Estimates for ideal, clean interfaces

ML-estimated r2SCAN+rVV10 gives Pmmn Cu3Al(100) on P63/mmc Hf(0001) a separation work of 3.8 J m⁻².
ML-estimated r2SCAN+rVV10 gives CuZn(110)/titanium disilicide (001) (C54 type) (remark: this method has passed no lab check, and failed one on pairs that react) an ideal work of separation (W_sep) of 2.8 J m⁻².